* Ga2Sn2S5 in Pna21, (110) surface: ML-DFT-r2SCAN surface energy 0.3 J/m²